| Formula | Space group | Method | Electron effective mass m* [m0] |
|---|---|---|---|
| rhombohedral Li$_2$GeTe$_3$O$_{12}$ | R$\bar{3}$m | ML-r2SCAN meta-GGA | 0.37 |
| orthorhombic Tl$_3$CdCl$_5$ | P2$_1$2$_1$2$_1$ | ML-r2SCAN+rVV10 | 1.04 |
| MgAg₂SiTe₃S | Cm | ML-r2SCAN+rVV10 | 0.222 |
| monoclinic B$_3$P$_5$H$_{27}$C$_2$N$_{15}$ | P2$_1$/c | ML-r2SCAN+rVV10 | 1.79 |
| monoclinic LaO(AsO$_4$) | C2/c | ML-r2SCAN meta-GGA | 5.1 |
| brushite (CaHPO$_4$·2H$_2$O) | - | ML-r2SCAN+rVV10 | 0.52 |
| ZnNiP2S6 | P2/m | ML-r2SCAN+rVV10 | 7.1 |
| In5As4P | P-4m2 | ML-r2SCAN+rVV10 | 0.050 |
| tetragonal K$_2$CdBr$_4$ | P4/mmm | ML-r2SCAN+rVV10 | 0.46 |
| orthorhombic MoO$_2$F$_2$ | Pmc2$_1$ | ML-r2SCAN+rVV10 | 1.57 |
| Bi2Mg8Te5 | I-4m2 | ML-r2SCAN+rVV10 | 0.192 |
| triclinic ZrGa$_2$Se$_3$O$_{11}$ | P$\bar{1}$ | ML-r2SCAN meta-GGA | 3.0 |
| Dy2O2(CN2) | P-3m1 | ML-r2SCAN meta-GGA | 0.78 |
| La3In5O12 | Ia-3d | ML-r2SCAN meta-GGA | 0.34 |
| hexagonal AgCuTc$_2$O$_4$ | P$\bar{6}$m2 | ML-r2SCAN+U | 1.23 |
| tetragonal Y$_2$CO | I$\bar{4}$2d | ML-r2SCAN meta-GGA | 0.38 |
| trigonal Mg$_3$Ti$_6$O$_{11}$ | P$\bar{3}$m1 | ML-r2SCAN meta-GGA | 2.70 |
| AgPdCl4 | P-1 | ML-r2SCAN+rVV10 | 1.85 |
| tetragonal NaRu(PO$_4$)$_2$ | P$\bar{4}$m2 | ML-r2SCAN meta-GGA | 3.3 |
| cubic NaLiSO$_4$ | Fm$\bar{3}$m | ML-r2SCAN meta-GGA | 0.56 |
| orthorhombic CsTlAgPdBr$_5$ | Immm | ML-r2SCAN+rVV10, without spin-orbit coupling, over all directions | 0.66 |
| monoclinic C$_{18}$H$_{20}$N$_6$O$_{10}$ | C2 | ML-r2SCAN meta-GGA | 9.6 |
| triclinic K$_3$Hf$_7$TeBr$_3$O$_{25}$ | P$\bar{1}$ | ML-r2SCAN meta-GGA | 1.37 |
| Mg3HfO2F6 | R-3m | ML-r2SCAN+rVV10 | 0.74 |